Estimates for ideal, clean interfaces

potassium cuprate(III) (010)/krypton difluoride (112) | ML-r²SCAN+rVV10 | work of separation 0.69 J/m²
P63/m Si3N4(10-10) on P-3m1 BaMg2Bi2(10-11) | ML-r²SCAN+rVV10 | work of separation 1.61 J/m²
Ti2GaC (10-10)/ZrMo2 (110) | ML-r²SCAN+rVV10 | work of separation 3.41 J/m²
tetragonal yttrium disilicide (101)/silver (111) | ML-r²SCAN+rVV10 | work of separation 1.83 J/m²